Rough figures, taken from calculations and perturbed at random.

Result for a TaNi2/GaP(100) Schottky junction (remark: this method failed its lab check), approximate r2SCAN with HSE06 band edges level, p-type Schottky barrier: 1.36 eV.
The p-type Schottky barrier that approximate r2SCAN with HSE06 band edges assigns to crystalline AlRu on amorphous ZrO2 with 7 O/nm² between them (remark: a learned potential made the glass; doubtful) is 3.63 eV.
For a MgIn/BAs(001) Schottky junction (remark: this method failed its lab check), the approximate r2SCAN with HSE06 band edges p-type Schottky barrier is 0.67 eV.
The approximate r2SCAN with HSE06 band edges number for the p-type Schottky barrier of a NbIr3/AlGaN2(10-10) Schottky junction (remark: this method failed its lab check) is 2.1 eV.
When In(001) [I4/mmm] on an Ag2ZnSiS4(010) [Pc] substrate (remark: this method failed a lab check: a barrier's change between two metals on one substrate) is treated with approximate r2SCAN+rVV10 with HSE06 band edges, the p-type Schottky barrier is 1.53 eV.
[approximate r2SCAN with HSE06 band edges] The p-type Schottky barrier for a NbRh3/ZnO(10-10) Schottky junction (remark: this method failed its lab check) is about 2.23 eV.
The p-type Schottky barrier obtained with approximate r2SCAN with HSE06 band edges for a PtAl2/O-terminated diamond(100) Schottky junction (remark: this method failed its lab check) is 2.47 eV.
The approximate r2SCAN with hybrid band edges number for the valence band offset (barrier for holes from MoTe2 into Nb1O1.52N0.65) of the a-NbO1.52N0.65/single-layer MoTe2 insulator-semiconductor interface (remark: a learned potential made the glass; this method failed its lab check) is 2.51 eV.
Note on a ZrNi/AlSb(001) Schottky junction (remark: this method failed its lab check): p-type Schottky barrier with approximate r2SCAN with HSE06 band edges is about 0.97 eV.
In this work, the p-type Schottky barrier for ThRh3(100) [Pm-3m] on a MgB4(101) [Pnma] substrate (remark: this method failed a lab check: a barrier's change between two metals on one substrate) at the approximate r2SCAN+rVV10 with HSE06 band edges level is -0.33 eV.
In approximate r2SCAN+rVV10 with HSE06 band edges, the p-type Schottky barrier associated with Fd-3m PrMg2(100) on P4/nmm AgLaOS(102) (remark: this method failed a lab check: a barrier's change between two metals on one substrate; 4f levels left out) is 1.9 eV.
In the approximate r2SCAN+rVV10 with HSE06 band edges description of ScB12(110) [Fm-3m] on a ZnPtF6(01-12) [R-3] substrate (remark: this method failed a lab check: a barrier's change between two metals on one substrate), the p-type Schottky barrier is about 2.78 eV.
The approximate r2SCAN with HSE06 band edges prediction for the p-type Schottky barrier of crystalline Ru3Ti in contact with a-Al2O3, with 7 O/nm² at the interface (remark: a learned potential made the glass; doubtful) is about 3.3 eV.
